ML estimates.

Task: estimate the ML-r2SCAN result for Hf5Si3 on Si(001), with segregated Hf.
Answer: interfacial energy σ 0.7 J/m²

Q: What does ML-r2SCAN give for TiGa3/InAs(110)?
A: The interfacial energy σ is 1.0 J/m².

Task: estimate the ML-r2SCAN result for ScAl3 on 3C-SiC(110).
Answer: interfacial energy σ 2.1 J/m²

Q: What does ML-r2SCAN give for Ir2Si/InP(100)?
A: The interfacial energy σ is 0.8 J/m².

Task: estimate the ML-r2SCAN result for Pt3Pb/ZnS(110).
Answer: interfacial energy σ 0.7 J/m²

Task: estimate the ML-r2SCAN result for TiB2/GaAs(100).
Answer: interfacial energy σ 2.2 J/m²

Task: estimate the ML-r2SCAN result for TiCu/InAlP2(110).
Answer: interfacial energy σ -0.4 J/m²

Q: What does ML-r2SCAN give for NiGa/ZnTe(110)?
A: The interfacial energy σ is 1.1 J/m².

Task: estimate the ML-r2SCAN result for ErSi on 6H-SiC(0001).
Answer: interfacial energy σ 2.0 J/m²

Task: estimate the ML-r2SCAN result for VCoSi/GaSb(110).
Answer: interfacial energy σ 1.7 J/m²

Task: estimate the ML-r2SCAN result for WIr/GaAs(100).
Answer: interfacial energy σ 1.4 J/m²

Q: What does ML-r2SCAN give for NbCrN/Ge(110)?
A: The interfacial energy σ is 0.6 J/m².